Estimated by a model fitted to DFT

ML-predicted HSE06 predicts that the Ga_Si-Pd_Si complex in Si has an association energy ((Ga_Si–Pd_Si)⁺¹ formed from Ga_Si⁻¹ + Pd_Si⁺², positive if bound) of 1.2 eV.
ML-predicted HSE06 gives Ag on Zn's site next to interstitial Fe in wurtzite ZnO in P63mc an association energy (EF at the CBM, positive if bound) of 0.97 eV.
ML-HSE06 gives the Zr_C-Crᵢ complex in diamond (C) an association energy ((Zr_C–Crᵢ)⁺² formed from Zr_C⁰ + Crᵢ⁺², positive if bound) of 1.37 eV.
estimated HSE06 gives the Cuᵢ-Cuᵢ complex in sapphire (Al₂O₃) an association energy (EF at the CBM, positive if bound) of 0.74 eV.
ML-predicted HSE06 predicts that the Cd_Hf-N_O complex in baddeleyite-type HfO₂ has an association energy ((Cd_Hf–N_O)⁺⁴ formed from Cd_Hf⁰ + N_O⁺⁴, positive if bound) of 2.27 eV.
surrogate HSE06 predicts that C on Ga's site next to Y on Ga's site in wurtzite GaN in P63mc has an association energy ((C_Ga–Y_Ga)⁰ formed from C_Ga⁺¹ + Y_Ga⁰ + e⁻, positive if bound) of 0.75 eV.
ML-HSE06 gives the Sn_C-Fᵢ complex in 4H-SiC an association energy ((Sn_C–Fᵢ)⁺¹ formed from Sn_C⁰ + Fᵢ⁺¹, positive if bound) of 1.16 eV.
surrogate HSE06 gives the B_Si-Sc_Si complex in β-Si₃N₄ in P6₃/m an association energy ((B_Si–Sc_Si)⁻¹ formed from B_Si⁰ + Sc_Si⁻¹, positive if bound) of 0.59 eV.
estimated r2SCAN predicts that Be migration by the interstitial mechanism in AlAs in F-43m (zinc-blende, charge +2) has a migration barrier of 0.46 eV.
ML-predicted r2SCAN gives interstitial rhenium diffusion in monoclinic ZrO₂ (+2 charge state) a migration barrier of 3.1 eV.
ML-estimated HSE06 gives the O_N-Sn_B complex in BN in F4̄3m an association energy ((O_N–Sn_B)⁻² formed from O_N⁻¹ + Sn_B⁻¹, positive if bound) of 3.39 eV.
ML-predicted HSE06 predicts that Ca on In's site next to Cd on In's site in bixbyite In2O3 in Ia-3 (remark: shallow levels aren't counted) has a donor level (+1/0) above Ev of 0.56 eV.